Output of a DFT surrogate for known or invented materials

Mn5ZnO6 [C2/m], (131) surface | an ML model of the study of adsorption in HSE06 (starting from r2SCAN's structures) | HSE06 adsorption energy of F: -0.16 eV
FeIrAs4 [P2/m], (110) surface | ML-RPBE | OH adsorption energy using the revised PBE functional of Hammer, Hansen and Nørskov: 0.26 eV
CuYSb2(112) surface [P4/nmm] | an ML model of the study of adsorption in HSE06+D4 (starting from r2SCAN's structures) | E_ads of CO (HSE06+D4): -0.87 eV
AuPt2Th2(110) surface [P4/mbm] | ML-BEEF-vdW, on RPBE's structures | adsorption energy ΔE_O calculated with the BEEF-vdW functional: -2.20 eV
ZnIr2Sc(001) surface [P4/mmm] | an ML model of the study of adsorption in HSE06 (starting from r2SCAN's structures) | HSE06 adsorption energy of S: -2.66 eV
IrRu2V(001) surface [P1] | ML-RPBE | N adsorption energy (RPBE): -1.01 eV
Nb2Ca4O9(001) surface [P-1] | an ML model of the study of adsorption in HSE06 (starting from r2SCAN+rVV10's structures) | HSE06 adsorption energy of O: 2.73 eV
Zr4In2N [I41/amd], (001) surface | ML-RPBE | N adsorption energy (RPBE): -1.12 eV
ScDyTe(105) surface [P4/nmm] | an ML model of the study of adsorption in HSE06+D4 (starting from r2SCAN's structures) | H* adsorption energy ΔE_ads (hybrid DFT, HSE06+D4): -1.30 eV
tetragonal Tb2Ge2O7(100) surface | an ML model of the study of adsorption in HSE06 (starting from r2SCAN's structures) | energy of adsorption of H2O from the Heyd–Scuseria–Ernzerhof (HSE06) functional: -1.26 eV
CaFe2O4 [P4122], (001) surface | an ML model of the study of adsorption in HSE06 (starting from r2SCAN's structures) | HSE06 adsorption energy of H: -1.74 eV
CoNiGa2 [Fm-3m], (100) surface | ML-RPBE | OH adsorption energy using the revised PBE functional of Hammer, Hansen and Nørskov: -0.24 eV
Co5Fe6Ti(115) surface [P-4m2] | ML-r2SCAN meta-GGA | E_ads of NH3 (r2SCAN): -1.11 eV
NiRhCu6 [Amm2], (010) surface | ML-BEEF-vdW, on RPBE's structures | adsorption energy ΔE_H calculated with the BEEF-vdW functional: -0.35 eV
MgDy2S4(131) surface [C2/m] | an ML model of the study of adsorption in HSE06+D4 (starting from r2SCAN's structures) | H* adsorption energy ΔE_ads (hybrid DFT, HSE06+D4): 1.10 eV
PdIn [C2/m], (31-3) surface | an ML model of the study of adsorption in HSE06+D4 (starting from r2SCAN's structures) | H* adsorption energy ΔE_ads (hybrid DFT, HSE06+D4): -0.32 eV